Estimates, from a fitted model

For each compound: ML-estimated band gap [eV]; ML-estimated melting temperature T_m [K]; ML-estimated Debye temperature [kelvins]; ML-estimated bulk modulus [GPa]
Sr2Cd3S8 (R-3m), 2.3, 1129, 240, 48
Cs2MnBr9 (P-62m), 1.8, 530, 100, 10
Sn2.76Au0.24N4 (Fd-3m), 1.6, 1568, 430, 170
Fe0.17ZrO0.1Se1.9, 0.46, 1584, 240, 58
Ba0.53Cd0.47Ga8Te13, 1.2, 1090, 190, 30
Cd0.16Ga0.8Sb0.84Te0.2, 0.77, 951, 240, 54
KSbPbSe3, 1.2, 877, 160, 23
Ca3TiIn2Cl2O7, 3.6, 1773, 410, 100
ZrCaS2.91O0.09, 2.1, 1624, 350, 76
Mn10Si16(N2O17)3, 3.4, 1174, 470, 69
ordered Al0.75Ga0.25Sb, 1.3, 1126, 290, 56
YPrS3, 2.3, 1887, 300, 78
Ca0.4Eu0.6Te, 2.1, 1740, 190, 37
Cs2Se0.05S0.95I6, 1.6, 729, 100, 12
Sr6Ni25S27, 0.76, 1375, 320, 78
Na1.84K0.16SeO4, 4.8, 973, 350, 37
Ce0.5Sm0.5N, 1.0, 2458, 380, 140
HoBi0.2Sb0.8Ni, 0.07, 1751, 310, 100
Ce3PS5Br2, 2.4, 1418, 240, 46
Al0.8Ga0.2N (F-43m), 5.2, 2495, 840, 200
Sn0.95Ge0.05S2, 2.2, 997, 230, 29
YGd2BrO4, 5.1, 2271, 320, 90
SrDy2Te3.97S0.03, 1.4, 1681, 180, 43
Sr(RbO)2, 3.7, 1280, 240, 40